# Machine-learning estimates for possibly hypothetical materials (not simulated directly)

1. Zn₂Cu₂Ca₃As₄ (P3̄m1, No. 164), As-site vacancy (V_As): ML-HSE (remark: further charges may be stable) charge-state transition level (−1/0) referenced to the VBM 0.31 eV
2. aluminium oxide (R3̄c, No. 167), Rh substituting for O (Rh_O): ML-HSE (remark: further charges may be stable) charge-state transition level (−1/0) referenced to the VBM 4.58 eV
3. ZnLaAsO (P4/nmm, No. 129), La-site vacancy (V_La): ML-r2SCAN with HSE06 band edges (remark: further charges may be stable) charge-state transition level (−1/0) referenced to the VBM 0.00 eV
4. IrPS (P2₁3, No. 198), F substituting for S (F_S): ML-r2SCAN with HSE06 band edges (remark: further charges may be stable) charge-state transition level (−1/0) referenced to the VBM 2.32 eV
5. lanthanum aluminum oxide (R3̄c, No. 167), Ca substituting for La (Ca_La): ML-HSE (remark: further charges may be stable) charge-state transition level (−1/0) referenced to the VBM 0.24 eV
6. zinc metagermanate (I4₁/a, No. 88), H substituting for O (H_O): ML-r2SCAN with HSE06 band edges (remark: further charges may be stable) charge-state transition level (−1/0) referenced to the VBM 3.88 eV
7. Rb2Bi2(SeO3)3F2 (Cm), C on O's site: ML-HSE (remark: further charges may be stable) charge-state transition level (−1/0) referenced to the VBM 2.79 eV
8. β-thorium chloride, Rh substituting for Th (Rh_Th): ML-r2SCAN+rVV10 with HSE06 band edges (remark: further charges may be stable) charge-state transition level (−1/0) referenced to the VBM 1.76 eV
9. BaMgTe2O7 (Ama2), Co on O's site: ML-r2SCAN with HSE06 band edges (remark: further charges may be stable) charge-state transition level (−1/0) referenced to the VBM 2.96 eV
10. LiAuF4 (C2/c), Li on Au's site: ML-DD-RSH-CAM (remark: further charges may be stable) charge-state transition level (−1/0) referenced to the VBM 3.70 eV
11. Si₂Se₃S (Cm, No. 8), P substituting for Si (P_Si): ML-HSE (remark: further charges may be stable) charge-state transition level (−1/0) referenced to the VBM 1.90 eV
12. LaBiO3 (Pnma), Al on La's site: ML-r2SCAN with HSE06 band edges (remark: further charges may be stable) charge-state transition level (−1/0) referenced to the VBM 3.04 eV
13. ZnGaAsS (Pmm2), As vacancy: ML-HSE (remark: further charges may be stable) charge-state transition level (−1/0) referenced to the VBM 0.81 eV
14. ScVO4 (I41/a), V on Sc's site: ML-r2SCAN with HSE06 band edges (remark: further charges may be stable) charge-state transition level (−1/0) referenced to the VBM 3.35 eV
15. NiB₄₈As₈ (Cm, No. 8), Mo substituting for As (Mo_As): ML-r2SCAN+rVV10 with HSE06 band edges (remark: further charges may be stable) charge-state transition level (−1/0) referenced to the VBM 1.64 eV
16. Sr₃B₃SbSi₂O₁₄ (P321, No. 150), Ta substituting for B (Ta_B): ML-HSE (remark: further charges may be stable) charge-state transition level (−1/0) referenced to the VBM 5.12 eV
17. BeCdSn2As4 (I-4), Cu on Sn's site: ML-HSE (remark: further charges may be stable) charge-state transition level (−1/0) referenced to the VBM 0.13 eV
18. AgLi₃S₂ (Cmmm, No. 65), Ag-site vacancy (V_Ag): ML-r2SCAN with HSE06 band edges (remark: further charges may be stable) charge-state transition level (−1/0) referenced to the VBM 0.41 eV
19. Mg3HfZr2N6 (C2/m), Si on N's site: ML-r2SCAN with HSE06 band edges (remark: further charges may be stable) charge-state transition level (−1/0) referenced to the VBM 1.60 eV
20. AlFeO₃ (R3c, No. 161), C substituting for O (C_O): ML-HSE (remark: further charges may be stable) charge-state transition level (−1/0) referenced to the VBM 2.77 eV
21. Al₂Ba₂Si₂O₈Te (R3m, No. 160), Mg substituting for Al (Mg_Al): ML-r2SCAN with HSE06 band edges (remark: further charges may be stable) charge-state transition level (−1/0) referenced to the VBM 1.11 eV
22. MgAl3Ga2Ag5S11 (P1), Si on Ga's site: ML-HSE (remark: further charges may be stable) charge-state transition level (−1/0) referenced to the VBM 2.79 eV
23. Zn₂Si₂As₃P (C2, No. 5), Sn substituting for Si (Sn_Si): ML-HSE (remark: further charges may be stable) charge-state transition level (−1/0) referenced to the VBM 1.97 eV
24. Ca₃B₂N₄ (Pnnm, No. 58), C substituting for N (C_N): ML-r2SCAN with HSE06 band edges (remark: further charges may be stable) charge-state transition level (−1/0) referenced to the VBM 1.45 eV